Machine-learning estimates for known or invented materials (not simulated directly)

* Ba₃RaSb₂O (#82), substitutional iron impurity at the radium site (Fe_{Ra}): ML-HSE (remark: further charges may be stable) charge-state transition level (−1/0) referenced to the VBM 1.24 eV
* BaSrTe4 (P4/nbm), N on Te's site: ML-HSE (remark: further charges may be stable) charge-state transition level (−1/0) referenced to the VBM 0.11 eV
* Ruddlesden–Popper Ba₃Zr₂O₇, substitutional aluminum impurity at the zirconium site (Al_{Zr}): ML-r²SCAN with HSE06 band edges (remark: further charges may be stable) charge-state transition level (−1/0) referenced to the VBM 1.11 eV
* ordered AlSb₀.₁₂₅As₀.₈₇₅ (#216), substitutional nickel impurity at the aluminum site (Ni_{Al}): ML-HSE (remark: further charges may be stable) charge-state transition level (−1/0) referenced to the VBM 0.50 eV
* MgAl₂SiN₄ (#121), substitutional copper impurity at the silicon site (Cu_{Si}): ML-r²SCAN with HSE06 band edges (remark: further charges may be stable) charge-state transition level (−1/0) referenced to the VBM 2.13 eV
* K₂GeF₆ (potassium germanium fluoride) (#164), substitutional sulfur impurity at the fluorine site (S_{F}): ML-r²SCAN with HSE06 band edges (remark: further charges may be stable) charge-state transition level (−1/0) referenced to the VBM 5.58 eV
* Rb₃Na₆AsP₂Se₁₂ (#217), sodium-on-selenium antisite (Na_{Se}): ML-DD-RSH-CAM (remark: further charges may be stable) charge-state transition level (−1/0) referenced to the VBM 2.41 eV
* La₃CoAlS₇ (#173), sulfur vacancy (V_{S}): ML-DD-RSH-CAM (remark: further charges may be stable) charge-state transition level (−1/0) referenced to the VBM 2.72 eV
* GeS₂ (germanium disulphide) (#137), substitutional phosphorus impurity at the sulfur site (P_{S}): ML-r²SCAN+rVV10 with HSE06 band edges (remark: further charges may be stable) charge-state transition level (−1/0) referenced to the VBM 1.55 eV
* WO₂Cl₂ (tungsten dioxydichloride) (#26), substitutional nitrogen impurity at the oxygen site (N_{O}): ML-r²SCAN+rVV10 with HSE06 band edges (remark: further charges may be stable) charge-state transition level (−1/0) referenced to the VBM 1.64 eV
* AlAs3O9 (P212121), Mg on Al's site: ML-DD-RSH-CAM (remark: further charges may be stable) charge-state transition level (−1/0) referenced to the VBM 2.78 eV
* Sr₂CuO₂Br (#166), substitutional nitrogen impurity at the oxygen site (N_{O}): ML-r²SCAN with HSE06 band edges (remark: further charges may be stable) charge-state transition level (−1/0) referenced to the VBM 2.37 eV